Surrogate-model predictions.

Task: estimate the ML-r2SCAN meta-GGA result for Ti2MgGa2 (P4/mbm).
Answer: room-temperature resistivity 54 μΩ-cm

Q: What does ML-r2SCAN meta-GGA give for BaPtWO6 (P312)?
A: The effective mass of holes is 2.32 m_e.

Task: estimate the ML-r2SCAN meta-GGA result for dilute-limit Ir incorporation in hexagonal titanium (P63/mmc).
Answer: enthalpy of solution from the pure element -1.36 eV

Task: estimate the ML-r2SCAN+rVV10 result for a stack of two AgInS2Se6 monolayers (remark: this method failed a lab check).
Answer: work of separation W_sep 0.290 J m⁻²